Estimated by a model fitted to DFT

Within surrogate HSE06, Cl at an interstitial site directly beside Mg substituting for C in C [Fd-3m] is found to have a binding energy (positive if they attract) (Mg_C(-1) + Cl_i(+1) → Mg_C–Cl_i(0)) of 4.13 eV.
The S monovacancy adjacent to one N atom in an interstitial position in 2H-MoS2 [P63/mmc] was studied in ML-estimated HSE06, where its binding energy, neutral complex from neutral partners equals 2.09 eV.